ML-r2SCAN + SOC gives RbScSnCl₆ (space group P312) a r2SCAN Eg w/ SOC of 3.2 eV.

ML-r2SCAN + SOC predicts that C8H6N4 (space group P-1) has a r2SCAN Eg w/ SOC of 3.3 eV.

ML-r2SCAN + SOC predicts that K₂Li₄Ge₂O₇ (space group P2₁) has a r2SCAN Eg w/ SOC of 4.6 eV.

ML-r2SCAN + SOC predicts that Ca11Al14O32 (space group C2) has a r2SCAN Eg w/ SOC of 3.6 eV.

ML-r2SCAN + SOC predicts that K₃Ga₂As₃ (space group P2₁/m) has a r2SCAN Eg w/ SOC of 1.3 eV.

ML-r2SCAN + SOC predicts that CsSbP₂S₇ (space group C2) has a r2SCAN Eg w/ SOC of 2.2 eV.

ML-r2SCAN + SOC predicts that AgPtScO₄ (space group P2) has a r2SCAN Eg w/ SOC of 1.2 eV.

ML-r2SCAN + SOC gives BaBi₄Te₇ (space group Pmn2₁) a r2SCAN Eg w/ SOC of 0.1 eV.